Machine-learning estimates, not calculations

## Si2N2O in Cmc21, nearest-neighbor pair of a V_O vacancy and a Zr atom occupying a Si site
ML-HSE06 results
remark: shallow levels aren't counted
ε(0/-1) referenced to the valence band edge: 4.82 eV

## HfZrO4 in Pc, nearest-neighbor pair of lanthanum substituting for hafnium and substitutional carbon on the hafnium sublattice, an ordered alloy
ML-estimated HSE06 results
remark: shallow levels aren't counted
-3/-5 ionization level above the VBM: 5.07 eV

## β-Ga2O3, one K atom in an interstitial position as a nearest neighbour of the Fe interstitial
ML-predicted HSE06 results
remark: shallow levels aren't counted
location of ε(+3/+2) above the valence band edge: 1.77 eV

## ZB InP, P on the In sublattice in the first coordination shell of Li occupying one In site
ML-predicted HSE06 results
remark: shallow levels aren't counted
E(+1/0) − E_VBM: 0.04 eV

## monoclinic HfO2, interstitial N atom paired with an interstitial vanadium atom
estimated hybrid DFT (HSE06) results
remark: shallow levels aren't counted
ε(2+/+) − Ev: 2.7 eV

## rutile GeO2, interstitial vanadium adjacent to substitutional yttrium on the germanium site
surrogate hybrid DFT (HSE06) results
remark: shallow levels aren't counted
trap level E_t − E_v (2+/+): 2.35 eV

## cubic Y2O3 in Ia-3, nearest-neighbor pair of a niobium atom occupying an yttrium site and calcium in place of one yttrium atom
ML-HSE06 results
remark: shallow levels aren't counted
transition level above valence band (+1/0): 3.77 eV

## alpha-quartz SiO2 in P3221, substitutional Zn on the Si site with Hf substituting for Si as its nearest neighbour
estimated HSE06 results
remark: shallow levels aren't counted
E(0/-1) − E_VBM: 2.35 eV

## c-In2O3, nearest-neighbour configuration of the Mo_In substitutional defect and the W-on-In substitution
ML-predicted HSE06 results
remark: shallow levels aren't counted
transition level for +4/+3 relative to the VBM: 2 eV

## cubic GaAs, one Be atom in place of a host Ga atom directly beside As occupying one Ga site
estimated HSE06 results
remark: shallow levels aren't counted
transition level above valence band (0/-1): 1.09 eV

## wurtzite GaN in P63mc, C_N-N_Ga complex
ML-estimated HSE06 results
remark: shallow levels aren't counted
transition level above valence band (+1/0): 1.63 eV

## fluorite CaF2, complex of one Zr atom in place of a host Ca atom and the Na_i defect at nearest-neighbour separation
ML-estimated HSE06 results
remark: shallow levels aren't counted
thermodynamic 0/-2 level above the valence band: 8.84 eV

## baddeleyite (ZrO2), substitutional Nb on the Zr sublattice next to Sb in place of one Zr atom
ML-predicted HSE06 results
remark: shallow levels aren't counted
+2/0 ionization level above the VBM: 3.38 eV

## MgO in Fm-3m, B occupying one Mg site and C on the O sublattice side by side
ML-estimated HSE06 results
remark: shallow levels aren't counted
energy of the +7/+5 transition above the valence band top: 0.21 eV

## hexagonal La2O3 in P-3m1, Ge on La's site next to Ti on La's site
surrogate HSE06 results
remark: shallow levels aren't counted
ε(-1/-3) referenced to the valence band edge: 4.44 eV

## diamond cubic Si in Fd-3m, complex of chlorine on the silicon site and selenium replacing a silicon atom
ML-predicted HSE06 results
remark: shallow levels aren't counted
transition level above valence band (+1/0): 0.98 eV

## α-Al2O3, P_O-Ti_Al complex
estimated HSE06 results
remark: shallow levels aren't counted
ε(+2/+1) − E_V: 2.22 eV

## c-BN, substitutional C on the B site adjacent to Na substituting for B
ML-HSE06 results
remark: shallow levels aren't counted
transition level above valence band (+1/0): 0.75 eV

## rutile TiO2, B substituting for Ti as a nearest neighbour of one S atom in place of a host O atom
surrogate HSE06 results
remark: shallow levels aren't counted
transition level above valence band (+1/-1): 1.76 eV

## 2H-AlN, Ba at an Al site next to an O atom at an interstitial site
ML-estimated HSE06 results
remark: shallow levels aren't counted
thermodynamic charge transition level (-1/-3) from the valence band: 3.69 eV

## SiGe, ordered as zinc blende (the real alloy is random), single Sn atom replacing Ge paired with La occupying one Si site at nearest-neighbour distance
estimated HSE06 results
remark: shallow levels aren't counted
+1/0 thermodynamic level (from VBM): 0.26 eV

## zinc-blende GaP, single As atom replacing Ga immediately neighbouring Ti occupying one Ga site
ML-predicted HSE06 results
remark: shallow levels aren't counted
+3/+2 thermodynamic level (from VBM): 0.3 eV

## 2H-MoS2 in P63/mmc, Li at an interstitial site in the first coordination shell of the Cu_i defect
ML-predicted HSE06 results
remark: shallow levels aren't counted
transition level above valence band (+2/+1): 0.81 eV

## tetragonal SrTiO3 in I4/mcm, Fe on Ti's site next to interstitial H
ML-predicted HSE06 results
remark: shallow levels aren't counted
ε(+2/+1) above the valence band maximum: 0.73 eV

## 4H-SiC, first-neighbour pair formed by a single Au atom replacing Si and Bi substituting for C
estimated HSE06 results
remark: shallow levels aren't counted
(+1/0) level measured from the valence band maximum: 0.61 eV

## alpha-SnO, Y_Sn-Mn_i pair
ML-HSE06 results
remark: shallow levels aren't counted
thermodynamic +3/+2 level above the valence band: 0.08 eV

## C in Fd-3m, Mg substituting for C paired with a Cl interstitial
ML-HSE06 results
remark: shallow levels aren't counted
transition level above valence band (+1/0): 1.97 eV

## rhombohedral LaAlO3, Ca on La's site next to Mo on Al's site
ML-HSE06 results
remark: shallow levels aren't counted
0/-1 ionization level above the VBM: 4.14 eV

## diamond-cubic Ge in Fd-3m, Li_i defect next to substitutional As on the Ge site
surrogate HSE06 results
remark: shallow levels aren't counted
position of the +2/0 level above the VBM: 0.56 eV

## cubic ZnSe, O at a site normally held by Se immediately neighbouring interstitial Mn
ML-HSE06 results
remark: shallow levels aren't counted
+1/0 level, VBM-referenced: 1.93 eV

## zinc-blende BAs, Si on As's site next to interstitial F
surrogate HSE06 results
remark: shallow levels aren't counted
(0/-2) level measured from the valence band maximum: 1.25 eV

## beta-Si3N4, Y on Si's site next to a vacancy of N
ML-estimated HSE06 results
remark: shallow levels aren't counted
transition level above valence band (-1/-2): 3.9 eV